Values estimated by a neural network for materials that may not exist (not calculations)

Calculations on Na(100)/BaCO3(001), coincidence cell 4 with ML-r2SCAN+rVV10 (remark: this method failed a lab check) yield a work of separation per unit area of 0.35 J/m2.
Calculations on Ba2Mg13Se12Te3 (Cc) (at 300 K) with ML-r2SCAN+rVV10 yield a κ_lat without phonon-isotope scattering of 1.03 W m⁻¹ K⁻¹.
With ML-r2SCAN+rVV10 with HSE06 band edges, we obtain for TiSe2(0001) on top of BaO2H2(001) (remark: this method failed a lab check) an n-type barrier height of 5.18 eV.
With ML-r2SCAN, we obtain for NbSc3 (I4/mmm) a ρ(300 K) of 86 μΩ·cm.